Estimated by a model fitted to DFT

estimated DFT-HSE06 gives O on C's site next to interstitial Fe in 4H-SiC (P63mc) a pair binding energy (neutral pair from neutral constituents, energy released on pairing) of 1.35 eV. ML-predicted DFT-HSE06 gives a P atom occupying a Si lattice site adjacent to a Li atom occupying a Si lattice site (PSi–LiSi) in α-quartz SiO2 (No. 154) a pair binding energy (Li_Si^× + P_Si^• ⇌ (Li_Si–P_Si)^•, energy released on pairing) of 1.31 eV. ML-DFT-HSE06 predicts that Mg on Ge's site next to interstitial Be in α-quartz GeO2 (P3121) has a pair binding energy (EF = Ev + Eg/2, energy released on pairing) of 3.62 eV. surrogate DFT-HSE06 predicts that F in an interstitial position adjacent to a Cl atom occupying an O lattice site (F_i–Cl_O) in beta-Ga2O3 has a pair binding energy (Fermi level at the host's own trapped hole's level, energy released on pairing) of 0.04 eV. surrogate DFT-HSE06 predicts that a Nb atom occupying a Hf lattice site adjacent to an I atom occupying an O lattice site (NbHf–IO) in monoclinic HfO2 (No. 14) has a pair binding energy (I_O^• + Nb_Hf^• ⇌ (I_O–Nb_Hf)^••, energy released on pairing) of 0.07 eV. estimated DFT-HSE06 gives Cr in an interstitial position adjacent to a Mg atom occupying an Al lattice site (Cr_i–Mg_Al) in alpha-Al2O3 (No. 167) a pair binding energy (Mg_Al′ + Cr_i^• ⇌ (Mg_Al–Cr_i)^×, energy released on pairing) of 0.66 eV. ML-DFT-HSE06 gives vanadium in an interstitial position adjacent to a Mg atom occupying a Cu lattice site in copper oxide Cu2O (No. 224) a pair binding energy (Mg_Cu^× + vanadium_i^× ⇌ (Mg_Cu–vanadium_i)^×, energy released on pairing) of 1.13 eV. ML-DFT-HSE06 predicts that an O interstitial adjacent to a Sc atom occupying an In lattice site (O_i–Sc_In) in bixbyite In2O3 (No. 206) has a pair binding energy (Sc_In^× + O_i′′ ⇌ (Sc_In–O_i)′′, energy released on pairing) of 0.32 eV. ML-predicted DFT-HSE06 gives a defect pair of antisite O on the Ti sublattice and K replacing Ti in rutile TiO2 (P4_2/mnm) a pair binding energy (K_Ti′ + O_Ti^•• ⇌ (K_Ti–O_Ti)^•, energy released on pairing) of 1.73 eV. ML-DFT-HSE06 predicts that Cl on N's site next to Sr on Al's site in wurtzite AlN (P63mc) has a pair binding energy (neutral pair from neutral constituents, energy released on pairing) of 4.68 eV. ML-DFT-HSE06 gives a Na atom occupying an In lattice site adjacent to a Cu atom occupying an In lattice site (NaIn–CuIn) in indium phosphide InP a pair binding energy (Cu_In^× + Na_In^× ⇌ (Cu_In–Na_In)^×, energy released on pairing) of 0.79 eV. ML-predicted DFT-HSE06 gives a Sr atom occupying a Mo lattice site adjacent to a F atom occupying a S lattice site (SrMo–FS) in molybdenite (MoS2) (No. 194) a pair binding energy (F_S^• + Sr_Mo^× ⇌ (F_S–Sr_Mo)^•, energy released on pairing) of 1.73 eV. ML-estimated DFT-HSE06 gives Sr on La's site next to interstitial vanadium (V, which isn't a vacancy) in hexagonal La2O3 (P-3m1) a pair binding energy (neutral pair from neutral constituents, energy released on pairing) of 3.97 eV. ML-predicted DFT-HSE06 predicts that Al on Si's site next to In on Si's site in beta-Si3N4 (P63/m) has a pair binding energy (n-type limit, EF = Ec, energy released on pairing) of -0.74 eV. ML-predicted DFT-HSE06 predicts that a Li atom occupying a B lattice site adjacent to a La atom occupying a B lattice site (LiB–LaB) in h-BN has a pair binding energy (La_B^× + Li_B′′ ⇌ (La_B–Li_B)′′, energy released on pairing) of 0.99 eV. ML-predicted DFT-HSE06 gives a defect pair of Zr replacing Be and Ag replacing Be in wurtzite BeO (P6_3mc) a pair binding energy (Ag_Be′ + Zr_Be^• ⇌ (Ag_Be–Zr_Be)^×, energy released on pairing) of 1.07 eV. ML-predicted DFT-HSE06 predicts that Mn on Mg's site next to Y on Mg's site in MgO (Fm-3m) has a pair binding energy (Mn_Mg^• + Y_Mg^• ⇌ (Mn_Mg–Y_Mg)^••, energy released on pairing) of -0.27 eV. ML-DFT-HSE06 predicts that F in an interstitial position adjacent to a substitutional N impurity (F_i–N_Ge) in Ge has a pair binding energy (N_Ge^• + F_i′ ⇌ (N_Ge–F_i)^×, energy released on pairing) of 1.13 eV. surrogate DFT-HSE06 predicts that vanadium in an interstitial position adjacent to a Si atom occupying a Zn lattice site in zinc oxide ZnO has a pair binding energy (neutral pair from neutral constituents, energy released on pairing) of -0.36 eV. estimated DFT-HSE06 gives vanadium in an interstitial position adjacent to an O-site vacancy in cubic Sc2O3 (No. 206) a pair binding energy (V_O^•• + vanadium_i^•• ⇌ (V_O–vanadium_i)^••••, energy released on pairing) of -0.73 eV. estimated DFT-HSE06 predicts that Cl in an interstitial position adjacent to a Hf atom occupying a Zn lattice site (Cl_i–Hf_Zn) in zinc-blende ZnS has a pair binding energy (Hf_Zn^•• + Cl_i′ ⇌ (Hf_Zn–Cl_i)^•, energy released on pairing) of 1.23 eV. ML-DFT-HSE06 gives a Sc atom occupying a Hf lattice site adjacent to an Ag atom occupying a Hf lattice site (ScHf–AgHf) in ordered Hf0.5Zr0.5O2 (No. 7) (ordered mixed crystal) a pair binding energy (Ag_Hf′ + Sc_Hf′ ⇌ (Ag_Hf–Sc_Hf)′′, energy released on pairing) of 0.23 eV. ML-estimated DFT-HSE06 predicts that a P atom occupying a Te lattice site adjacent to an I atom occupying a Te lattice site (PTe–ITe) in cadmium telluride CdTe has a pair binding energy (I_Te^• + P_Te′ ⇌ (I_Te–P_Te)^×, energy released on pairing) of 0.38 eV. surrogate DFT-HSE06 predicts that a Ga-site vacancy adjacent to a Br atom occupying a N lattice site (VGa–BrN) in gallium nitride GaN has a pair binding energy (EF = Ev + Eg/2, energy released on pairing) of 3.98 eV. ML-estimated DFT-HSE06 gives Ba on Zr's site next to La on Zr's site in monoclinic ZrO2 (P21/c) a pair binding energy (neutral pair from neutral constituents, energy released on pairing) of 0.63 eV. estimated DFT-HSE06 gives a Mn atom occupying a Zn lattice site adjacent to a Cd atom occupying an In lattice site (MnZn–CdIn) in indium gallium zinc oxide InGaZnO4 (No. 10) (ordered mixed crystal) a pair binding energy (EF = Ev + Eg/2, energy released on pairing) of 0.12 eV. estimated DFT-HSE06 gives vanadium in an interstitial position adjacent to a substitutional B impurity in Si a pair binding energy (n-type limit, EF = Ec, energy released on pairing) of 0.4 eV. ML-predicted DFT-HSE06 predicts that a Re atom occupying a Si lattice site adjacent to a C atom occupying an O lattice site (ReSi–CO) in sinoite (Si2N2O) has a pair binding energy (C_O^• + Re_Si^•• ⇌ (C_O–Re_Si)^•••, energy released on pairing) of 1.1 eV. ML-estimated DFT-HSE06 predicts that a Zn atom occupying a Ga lattice site adjacent to a Cd atom occupying a Ga lattice site (ZnGa–CdGa) in gallium arsenide GaAs has a pair binding energy (Cd_Ga′ + Zn_Ga′ + h⁺ ⇌ (Cd_Ga–Zn_Ga)′, energy released on pairing) of -0.02 eV. estimated DFT-HSE06 gives a Nb atom occupying a Sn lattice site adjacent to a Nb atom occupying a Sn lattice site (NbSn–NbSn) in cassiterite (SnO2) a pair binding energy (Nb_Sn^• + Nb_Sn^• ⇌ (Nb_Sn–Nb_Sn)^••, energy released on pairing) of -0.18 eV. ML-DFT-HSE06 predicts that Ti on Zn's site next to interstitial Cl in zinc-blende ZnSe (F-43m) has a pair binding energy (Ti_Zn^•• + Cl_i′ ⇌ (Ti_Zn–Cl_i)^•, energy released on pairing) of 1.08 eV.